Estimates for ideal, clean interfaces

At the surrogate r2SCAN+rVV10 level, P4mm PbTiO3(100) on Fm-3m BaS(100) shows an ideal work of separation of 0.8 J/m².
At the surrogate r2SCAN+rVV10 level, tetragonal Ba₂Nb₅O₉(001) on orthorhombic ZrSi(010) shows an ideal work of separation of 1.2 J/m².
At the surrogate r2SCAN+rVV10 level, trigonal NiTe₂(0001) on cubic ZrN(100) shows an ideal work of separation of 1.5 J/m².
At the surrogate r2SCAN+rVV10 level, cubic Al(100) on cubic LaRh₂(111) shows an ideal work of separation of 2.9 J/m².
At the surrogate r2SCAN+rVV10 level, trigonal Nd₂O₂Se(011̄1) on cubic NaCl(100) shows an ideal work of separation of 0.6 J/m².
At the surrogate r2SCAN+rVV10 level, I41/amd Mg2NF(001) on R-3m LaCuO2(01-12) shows an ideal work of separation of 1 J/m².
According to surrogate r2SCAN+rVV10, Im-3m Ta(110) on R-3c GaBO3(10-11) (remark: this method failed a lab check: work of separation) has an ideal work of separation of 2.4 J/m².
At the surrogate r2SCAN+rVV10 level, RuAl(110) deposited on Sn-terminated orthorhombic perovskite-type CaSnO₃(010) (remark: this method failed a lab check: a work of adhesion's change between two substrates) shows an ideal work of separation of 2.4 J/m².
According to surrogate r2SCAN+rVV10, cubic YbIn(111) on cubic Ti₂C(111) has an ideal work of separation of 3.1 J/m².
At the surrogate r2SCAN+rVV10 level, hexagonal Ti₅Si₃(101̄0) on cubic ThN(110) shows an ideal work of separation of 3 J/m².
At the surrogate r2SCAN+rVV10 level, orthorhombic PdGe(111) on rhombohedral KLaO₂(0001) (remark: this method failed a lab check: work of separation) shows an ideal work of separation of 0.5 J/m².
According to surrogate r2SCAN+rVV10, hexagonal TaB₂(101̄1) on trigonal Sb₂Te(0001) has an ideal work of separation of 0.9 J/m².
At the surrogate r2SCAN+rVV10 level, Ce(111) deposited on calcium hexaboride-type YB₆(111) (remark: this method has passed no lab check, and failed one on pairs that react) shows an ideal work of separation of 2.5 J/m².
At the surrogate r2SCAN+rVV10 level, cubic Fe(110) on hexagonal C(0001) shows an ideal work of separation of 0.8 J/m².
At the surrogate r2SCAN+rVV10 level, P63/mmc AuSn(0001) on R-3m NaScO2(10-14) (remark: this method failed a lab check: work of separation) shows an ideal work of separation of 0.6 J/m².
According to surrogate r2SCAN+rVV10, rhombohedral Ga₂O₃(0001) on rhombohedral CdCl₂(0001) has an ideal work of separation of 0.3 J/m².